Machine-learning estimates for real and hypothetical materials (not first-principles results)

Calculations on NbV$_2$PSe$_8$ (space group C2, no. 5) with ML-r²SCAN+U yield a CBM effective mass of 1.90 m_0.
With ML-r²SCAN+U, we obtain for LiTlCa$_2$F$_8$ (lithium thallium calcium fluoride) (space group Cmmm, no. 65) a CBM effective mass of 0.96 m_0.
Calculations on the (110) facet of V$_2$Ni$_3$S$_8$ (vanadium nickel sulfide) (space group Pbam, no. 55) (from the bulk band edges) with ML-r2SCAN yield an ionization potential of 5.79 eV.
Calculations on a thulium-on-aluminum substitution (TmAl) in B1 AlN (in the growth that favours it most) with ML-r²SCAN with HSE06 band edges (remark: further charges may be stable) yield a midgap formation energy of 2.71 eV.
With ML-r2SCAN, we obtain for a neutral N vacancy in BaZn2MoN4 (space group Pmn21) (N-rich) an E$_{form}$ of 2.63 eV.
With ML-r2SCAN, we obtain for the (123) facet of K$_2$InGaO$_4$ (potassium indium gallium oxide) (space group I$\bar{4}$, no. 82) an ionization potential of 4.32 eV.
With ML-PBEsol, we obtain for Cs$_8$Al$_{16}$Ga$_5$Ge$_{15}$Ir$_8$ (space group R$\bar{3}$m, no. 166) an estimated VBM–CBM gap of 0.00 eV.
Calculations on a lanthanum-on-calcium substitution ($\mathrm{La_{Ca}}$) in CaZrV$_2$O$_8$ (calcium zirconium vanadium oxide) (space group I$\bar{4}$m2, no. 119) (in the growth that favours it most) with ML-r²SCAN with HSE06 band edges (remark: further charges may be stable) yield a midgap formation energy of -0.43 eV.